Predictions of a model fitted to DFT for possibly hypothetical materials (not simulated directly)

Ti2NbPt2N (#152), (10-12) face by ML-DFT (r2SCAN) → surface energy 2.25 J/m²
film of hexagonal WN(10-10) on rhombohedral KLaO2(10-14), fit 3 by ML-r²SCAN+rVV10 with HSE06 band edges (remark: this method failed a lab check) → n-type barrier height 2.76 eV
La6CoNiSn2 (I4/mmm) by ML-DFT (r2SCAN) → E_form -0.51 eV per atom
Mg8Mn3V6Ga10Co3Tc6 (#6) by ML-DFT (r2SCAN) → estimated energy gap 0.00 eV
Y2O3MgGe4 (#115) by ML-DFT (r2SCAN) → bare plasma frequency ωpl 4.81 eV
TmAgAl2O8 (#13), (010) face by ML-DFT (r2SCAN) (remark: 4f levels left out) → ionization energy 6.88 eV
Al3GaCuP4 (#148) by ML-r²SCAN, quasi-harmonic to first order → r2SCAN-calculated average linear thermal expansivity at room temperature 8.4 10⁻⁶/K
Y5Mo2O12 (#5) by ML-r²SCAN+U (remark: without LO-TO splitting) → highest phonon wavenumber at q = 0 (without LO–TO splitting) 760 1/cm
Ba2CuO3 (#71), paired Cu-on-Ba and Ba-on-Cu antisites, charge: 0 by ML-r²SCAN+U → formation energy of a pair of neighbouring anti-site defects 3.88 eV
β-Al1.5In0.5O3/β-Al1.25In0.25Ga0.5O3 on β-Al0.5In0.25Ga1.25O3(010) by an ML model of a dielectric-dependent hybrid with spin–orbit coupling (remark: this method failed a lab check) → CBM of the second layer relative to the first layer -0.08 eV
AgYSeS (#9), point defect Va_Se by ML-DD-RSH-CAM (remark: further charges may be stable) → (1-/0) CTL above the VBM 2.21 eV
ordered Ba0.25Ca0.75O (#65), (201) face, from the bulk band edges by ML-DFT (r2SCAN) → ionization energy 3.70 eV